Neural-network predictions for materials that may not exist (not first-principles results)

Q: What does ML-r2SCAN+rVV10 and r2SCAN give for Be1 K2 Se2 [Ibam, #72]?
A: The highest polar longitudinal optical phonon frequency is 488 cm⁻¹.

Q: What does ML-r2SCAN and r2SCAN+rVV10 give for ordered Cs2Se0.75S2.25 [Pcca, #54]?
A: The highest polar longitudinal optical phonon frequency is 399 cm⁻¹.

Q: What does ML-r2SCAN give for Cu1 Hf1 In1 Se3 [Cmcm, #63]?
A: The highest polar longitudinal optical phonon frequency is 218 cm⁻¹.

Q: What does ML-r2SCAN+rVV10 and r2SCAN give for Bi3 S6 Y1 [P21/m, #11]?
A: The highest polar longitudinal optical phonon frequency is 319 cm⁻¹.

Q: What does ML-r2SCAN give for Ba2RuO5 [I4mm]?
A: The highest polar longitudinal optical phonon frequency is 860 cm⁻¹.

Q: What does ML-r2SCAN give for Ba3 Ca1 Ge1 N4 [Cc, #9]?
A: The highest polar longitudinal optical phonon frequency is 654 cm⁻¹.

Task: estimate the ML-r2SCAN result for Cs1 K2 Nb1 O4 [I-42m, #121].
Answer: highest polar longitudinal optical phonon frequency 807 cm⁻¹

Q: What does ML-r2SCAN give for Y2SeOsO8 [C2]?
A: The highest polar longitudinal optical phonon frequency is 838 cm⁻¹.

Task: estimate the ML-r2SCAN+U and HSE06 result for GdV(P2O7)2 [P1].
Answer: highest polar longitudinal optical phonon frequency 1312 cm⁻¹

Q: What does ML-r2SCAN and r2SCAN+rVV10 give for Se1 Si1 Te1 [P21/c, #14]?
A: The highest polar longitudinal optical phonon frequency is 460 cm⁻¹.

Task: estimate the ML-r2SCAN result for Na4 O7 P2 [P-1, #2].
Answer: highest polar longitudinal optical phonon frequency 1211 cm⁻¹

Task: estimate the ML-r2SCAN and HSE06 result for Al1 O6 Pu1 Sr2 [Fm-3m, #225].
Answer: highest polar longitudinal optical phonon frequency 763 cm⁻¹

Q: What does ML-r2SCAN give for Br6 Cl3 Ga3 Sr1 [P42/m, #84]?
A: The highest polar longitudinal optical phonon frequency is 350 cm⁻¹.

Q: What does ML-r2SCAN+U and HSE06 give for As1 Fe1 Nb4 O14 [P1, #1]?
A: The highest polar longitudinal optical phonon frequency is 991 cm⁻¹.

Task: estimate the ML-r2SCAN+rVV10 and r2SCAN result for Tl2S3 (thallium(III) sulfide) [Cmc21, #36].
Answer: highest polar longitudinal optical phonon frequency 409 cm⁻¹

Task: estimate the ML-r2SCAN+U and HSE06 result for Cr1 Ge5 O8 [C2/m, #12].
Answer: highest polar longitudinal optical phonon frequency 807 cm⁻¹

Task: estimate the ML-r2SCAN+rVV10 and r2SCAN result for Al1 La1 S8 Sm3 [I-43m, #217].
Answer: highest polar longitudinal optical phonon frequency 427 cm⁻¹

Task: estimate the ML-r2SCAN+U and HSE06 result for Ge1 Mn4 S8 [F222, #22].
Answer: highest polar longitudinal optical phonon frequency 414 cm⁻¹

Task: estimate the ML-r2SCAN and r2SCAN+rVV10 result for MoOCl4 [P21/c].
Answer: highest polar longitudinal optical phonon frequency 1052 cm⁻¹

Task: estimate the ML-r2SCAN result for KYP4O12 (potassium yttrium polyphosphate) [P21, #4].
Answer: highest polar longitudinal optical phonon frequency 1339 cm⁻¹

Task: estimate the ML-r2SCAN result for Cs2MnF4 [C2/m].
Answer: highest polar longitudinal optical phonon frequency 442 cm⁻¹

Q: What does ML-r2SCAN+U and HSE06 give for Li1 Mg2 Na1 O8 V2 [P-4m2, #115]?
A: The highest polar longitudinal optical phonon frequency is 996 cm⁻¹.

Q: What does ML-r2SCAN+U and HSE06 give for AgCoBiF6 [P312]?
A: The highest polar longitudinal optical phonon frequency is 454 cm⁻¹.

Q: What does ML-r2SCAN and r2SCAN+rVV10 give for K2BaUSe4 [P2/m]?
A: The highest polar longitudinal optical phonon frequency is 199 cm⁻¹.